| Crystal | Symmetry | Case | Method | Remark | Ionisation energy [eV] |
|---|---|---|---|---|---|
| (001)-oriented strontium molybdate surface | I4$_1$/a, #88 | - | ML-r²SCAN+rVV10 | - | 7.42 |
| (101)-oriented Ni$_2$O$_{21}$SnV$_2$W$_4$ surface | Imma, #74 | - | ML-r²SCAN+rVV10 | - | 7.48 |
| (10$\bar{1}$0)-oriented Ag$_2$Mg$_2$P$_4$Sr$_3$ surface | P$\bar{3}$m1, #164 | - | ML-r²SCAN+rVV10 | - | 3.23 |
| Ca2LiAsS | P31c | (10-10) surface | ML-r²SCAN+rVV10 | - | 3.56 |
| (111)-oriented lanthanum indate surface | Ibca, #73 | - | ML-r2SCAN meta-GGA | - | 5.53 |
| (100)-oriented manganese orthosilicate surface | Fd$\bar{3}$m, #227 | - | ML-r2SCAN meta-GGA | - | 5.36 |
| (010)-oriented Br$_5$ClLu$_2$ surface | Pnc2, #30 | - | ML-r2SCAN meta-GGA | - | 7.74 |
| (11$\bar{2}$1)-oriented As$_6$K$_3$Se$_{12}$Tb surface | P$\bar{3}$, #147 | - | ML-r2SCAN meta-GGA | 4f levels left out | 5.03 |
| (010)-oriented CFeLiO$_4$ surface | Pnma, #62 | - | ML-r2SCAN meta-GGA | - | 6.06 |
| (101)-oriented BaCs$_3$P$_3$Sr$_2$ surface | Pnma, #62 | - | ML-r2SCAN meta-GGA | - | 1.87 |
| (010)-oriented As$_2$Ca$_2$Mg surface | Ibam, #72 | - | ML-r2SCAN meta-GGA | - | 3.67 |
| HfP2O7 | Pnnm | (011) surface | ML-r2SCAN meta-GGA | - | 8.42 |